| Crystal | Space group | Method | ⟨ωph⟩ [1/cm] |
|---|---|---|---|
| triclinic Y4Zr3O12 | P-1 | ML-r2SCAN meta-GGA | 346 |